Calculated results with some random noise added

approximate HSE06 run on α-quartz SiO2, Al_Si-Zr_Si complex finished: thermodynamic charge transition level (0/-1) from the valence band = 1.57 eV
approximate HSE06 run on 3C-SiC, B substituting for C and B substituting for C side by side finished: transition level above valence band (+1/0) = -0.21 eV
approximate HSE06 run on monoclinic HfO2 (P21/c), complex of substitutional Nb on the Hf sublattice and interstitial N (remark: Nb_Hf–N_i can rearrange into a lower defect) finished: +2/0 thermodynamic level (from VBM) = 2.24 eV
approximate HSE06 run on cubic Y2O3 (Ia-3), vacancy on the Y sublattice and substitutional Si on the Y site on neighbouring sites (remark: the host may rearrange around Si_Y–v_Y(-4); Si_Y–v_Y(-4) may not be converged) finished: ε(-2/-4) referenced to the valence band edge = 5.19 eV